Rough figures, taken from calculations and perturbed at random

approximate HSE06 predicts that a complex of Ba replacing Hf and Ba replacing Hf in monoclinic HfO₂ (remark: the host may rearrange around Ba_Hf(0)) has a binding energy (positive if they attract) (between neutral defects) of 1.95 eV.